Learned estimates of DFT results for real and hypothetical materials.

formula	method	remark	estimated Tauc gap [eV]
Al31Si22As20S27 glass	ML-r2SCAN with HSE06's shift	a learned potential made the glass; this method failed a lab check	1.91
Cr15As52Se33 glass	ML-r2SCAN with HSE06's shift	a learned potential made the glass; this method failed a lab check	1.27
amorphous Ga14Ge6Te43Sb37	ML-r2SCAN with HSE06's shift	a learned potential made the glass; this method failed a lab check	0.55
Ge8As14Sb36S42 glass	ML-r2SCAN with HSE06's shift	a learned potential made the glass; this method failed a lab check	0.97
Si0.9Zr0.1O0.58N0.947 glass	ML-r2SCAN with HSE06's shift	a learned potential made the glass; this method failed a lab check	3.75
Nb8Si23Te32Se37 glass	ML-r2SCAN with HSE06's shift	a learned potential made the glass; this method failed a lab check	1.22
In4Si16Se80 glass	ML-r2SCAN with HSE06's shift	a learned potential made the glass; this method failed a lab check	1.64
61.8HfO2·12.4Ta2O5·25.8SnO2 glass	ML-r2SCAN with HSE06's shift	a learned potential made the glass; this method failed a lab check	4.56
51.6ZrO2·43.2TiO2·5.3Nb2O5 glass	ML-r2SCAN with HSE06's shift	a learned potential made the glass; this method failed a lab check	4.23
a-Hf0.48Si0.33Al0.19O1.51N0.27	ML-r2SCAN with HSE06's shift	a learned potential made the glass; this method failed a lab check	4.68
56TiO2·44SiO2 glass	ML-r2SCAN with HSE06's shift	a learned potential made the glass; this method failed a lab check	4.42
amorphous Zr88La12 oxynitride with 6% N	ML-r2SCAN with HSE06's shift	a learned potential made the glass; this method failed a lab check	4.22